Estimates, from a fitted model

compound | ML-estimated E_g [eV]
Rb2CdC4N4 = 7.0
CoP0.95Sb0.05O = 0.9
Ge0.5Sn0.5O2 = 4.0
Sn0.75Ge0.25Se = 0.9
K2Ga3Tl0.03Cu0.97Se6 = 1.7
GeBiSbTe4 = 0.26
GaSb0.8P0.2 = 0.9
La0.95Ce0.05PdBi = 0.08
CuRhGe0.98Si0.02S4 = 1.1
Hg6SeS5 = 1.0
Cs4Sb9S9 = 1.7
Rb2Sn(AsSe3)2 = 1.5
Ba2NiVF6 = 2.9
Zn0.95Mg0.05Sb = 0.65
YSeFO3 = 4.9
NaF0.05Cl0.95 = 8.4
Li0.8Zn0.36Zr1.64Ga0.2N3 = 2.4
Cs2AgBi0.89Sb0.11Br6 = 2.1
S0.82Ge6H14O8.18 = 4.4
SrSiAg2O4 = 2.5
P1 Ag0.6Cu2.4PS4 = 2.4
LiNbS0.6O2.4 = 2.4
C2/m Ga1.91Fe0.09O3 = 4.2
MoS0.2O1.8 = 1.4
Li1.8Na0.2ZnI4 = 4.4
NaBi(Te2O5)2 = 3.4
Ge0.99Sn0.01PtSe = 0.79
Li2Sn3PdS8 = 1.4
Pb0.71Sn0.29Se = 0.08
Cu13Sn3WS16 = 1.3
InP0.95Sb0.05 = 1.2
Li1.7Cs0.3CdSiO4 = 4.7